Estimates, from a fitted model

Columns: ML-estimated melting temperature [K]; ML-estimated bulk modulus [GPa]
YGe4: 1047 77
CdAlI4: 590 12.5
Cs3IrI6: 811 11.6
AgSe4Ta2: 1451 73
SbFeGe: 1015 100
Cs3PtI5: 794 10.8
Rb2HfCl6: 1057 14.6
CrRhO: 1722 194
Na5NCl2: 914 27.2
Ba2V2S9: 1162 27.5
SeF2: 380 16.0
P2S3: 576 13.7
SrPdF6: 857 42.6
HoMg4: 990 41.9
BaZrFe2Cl12: 679 18.1
Mg7H12Br2: 974 39.1